Estimated by a model fitted to DFT

Task: estimate the ML-estimated r2SCAN+rVV10 result for the Fm-3m Cu(111)/Pm-3m TiRe(110) interface.
Answer: work of separation W_sep 4.25 J/m²

Q: What does ML-estimated r2SCAN+rVV10 give for the P6_3/mmc Hf(0001)/P-3m1 Sc2C(0001) interface?
A: The work of separation W_sep is 3.15 J/m².

Q: What does ML-estimated r2SCAN+rVV10 give for P63/mmc TaS2(0001) on P213 RhSi(111)?
A: The work of separation W_sep is 1.61 J/m².

Q: What does ML-estimated r2SCAN+rVV10 give for the P6/mmm ZrB2(11-20)/Pnma PdSi(011) interface?
A: The work of separation W_sep is 3.9 J/m².

Task: estimate the ML-estimated r2SCAN+rVV10 result for the P6/mmm ThNi2(10-10)/P6_3/m Nb3Se4(10-10) interface.
Answer: work of separation W_sep 2.04 J/m²

Q: What does ML-estimated r2SCAN+rVV10 give for the Fm-3m Cu(100)/Pnnm RuP2(001) interface (remark: this method failed a lab check: work of separation)?
A: The work of separation W_sep is 2.68 J/m².

Task: estimate the ML-estimated r2SCAN+rVV10 result for the P4/nmm PaAs2(001)/Pna2_1 ZnCl2(010) interface (remark: this method failed a lab check: work of separation).
Answer: work of separation W_sep 0.72 J/m²

Task: estimate the ML-estimated r2SCAN+rVV10 result for the R-3 NiTiO3(0001)/P-3m1 SrMg2Bi2(0001) interface.
Answer: work of separation W_sep 1.98 J/m²

Q: What does ML-estimated r2SCAN+rVV10 give for Pm-3m ScPt3(110) on C2/c BiO2(100) (remark: this method failed a lab check: work of separation)?
A: The work of separation W_sep is 3.15 J/m².

Q: What does ML-estimated r2SCAN+rVV10 give for the Fm-3m ZrN(100)/Fm-3m PbTe(100) interface (remark: this method failed a lab check: work of separation)?
A: The work of separation W_sep is 1.1 J/m².

Task: estimate the ML-estimated r2SCAN+rVV10 result for the R-3 MgPdF6(01-12)/I-42d AgInS2(101) interface.
Answer: work of separation W_sep 0.67 J/m²

Task: estimate the ML-estimated r2SCAN+rVV10 result for I4/mcm Ta5Si3(110) on Fm-3m ScSe(100).
Answer: work of separation W_sep 2 J/m²

Task: estimate the ML-estimated r2SCAN+rVV10 result for the P2_1/c SrBiO3(010)/Fm-3m ZrO2(110) interface.
Answer: work of separation W_sep 1.87 J/m²

Q: What does ML-estimated r2SCAN+rVV10 give for the Pn-3m Ag2O(110)/C2/m MgV2O6(001) interface?
A: The work of separation W_sep is 0.87 J/m².

Q: What does ML-estimated r2SCAN+rVV10 give for Ta(110) on W2C(111) (ζ-Fe2N structure) (remark: this method has passed no lab check, and failed one on pairs that react)?
A: The work of separation W_sep is 4.57 J/m².

Task: estimate the ML-estimated r2SCAN+rVV10 result for Pm-3m HfRu(110) on P6/mmm YGa2(0001).
Answer: work of separation W_sep 3.12 J/m²

Q: What does ML-estimated r2SCAN+rVV10 give for Al(111) on TaN(110) (rock salt structure) (remark: this method has passed no lab check, and failed one on pairs that react)?
A: The work of separation W_sep is 3.44 J/m².

Task: estimate the ML-estimated r2SCAN+rVV10 result for the Fm-3m Cs2SnCl6(110)/Fm-3m PbS(111) interface.
Answer: work of separation W_sep 0.15 J/m²

Task: estimate the ML-estimated r2SCAN+rVV10 result for the Pnma GeS(001)/Fm-3m Cs2PbCl6(110) interface.
Answer: work of separation W_sep 0.43 J/m²

Q: What does ML-estimated r2SCAN+rVV10 give for Fm-3m ThGe(100) on Imm2 SrSi6N8(100) (remark: this method failed a lab check: work of separation)?
A: The work of separation W_sep is 1.86 J/m².

Q: What does ML-estimated r2SCAN+rVV10 give for the Pm-3m LaPb3(110)/Fm-3m Rb2PbCl6(110) interface (remark: this method failed a lab check: work of separation)?
A: The work of separation W_sep is 1.51 J/m².

Q: What does ML-estimated r2SCAN+rVV10 give for the P-3m1 SrMg2Bi2(0001)/I4mm Pb2ZrTiO6(110) [perovskite (100)] interface?
A: The work of separation W_sep is 1.25 J/m².

Task: estimate the ML-estimated r2SCAN+rVV10 result for the Cmc2_1 Si2N2O(010)/R-3m KNdTe2(10-14) interface.
Answer: work of separation W_sep 1.46 J/m²

Q: What does ML-estimated r2SCAN+rVV10 give for the Fm-3m Rh(111)/P6_3/mmc Ti3AlC2(0001) interface?
A: The work of separation W_sep is 6 J/m².